Estimates, from a fitted model

Columns: ML-estimated volume per atom [Å³]; ML-estimated enthalpy of formation [eV/atom]; ML-estimated Debye temperature θ_D [kelvins]; ML-estimated thermal conductivity [W/(m K)]
FeSe2BrO5 is 16.3 -1.02 247 2.71
VZn is 14.0 -0.06 429 35.0
Cs2RbAgF6 is 20 -2.31 183 0.84
RuCu4F is 12.1 -0.33 316 17.0
ZrCo5P3 is 11.9 -0.81 503 4.67
Ce2Ga6Ge4Pt is 20 -0.57 278 13.1
Gd5Co4 is 22 -0.18 196 5.2
Cs3TbP2O8 [P21/m] is 17.9 -2.92 276 1.21
Pr4PtMg is 29 -0.54 175 0.78
Ni4S3O10 is 11.3 -1.32 483 4.78
Ga4Sn11As4Br16 is 30 -0.69 162 0.77
K3CoS3 is 28 -1.13 225 1.24
KAl3ZnO6 is 12.7 -2.98 520 3.42
K6Fe3Ni3SnF23 is 14.3 -2.71 373 1.80
tetragonal Ba2InAgTe4 [I-42m] is 34 -1.15 169 0.58
Dy8Si3H15ClO25 is 10.4 -2.60 447 1.69
Yb5Co19P12 is 12.4 -0.83 425 4.08
Cs3Co2Cl9 is 29 -1.59 143 0.76
Hg3GeBrO3 is 19.4 -0.90 164 0.98
PF3 is 17.5 -2.43 160 1.72
CeSnCl7 is 30 -1.81 173 0.91
C8H17IN2F8Hf2 is 11.6 -0.96 215 1.48
P2Tl4O11 is 13.2 -1.55 275 3.09
tetragonal HfBr4 [I4_1/amd] is 32 -1.57 119 0.85
hexagonal BiAlCO [P6_3mc] is 15.9 -0.92 254 14.2
Lu2SiO4(CN2) [P-1] is 12.9 -2.55 370 3.53
Eu2Be2GeO7 is 11.4 -3.03 494 5.7
TeSeAsF3 is 21 -1.32 168 0.98
Fe2HO5P is 10.8 -1.91 448 2.89
InH5C5 is 11.6 0.14 223 2.20
Cs6K4Si3P6Se20 is 32 -0.85 143 0.56
Fe2O3F7 is 13.0 -1.40 236 1.83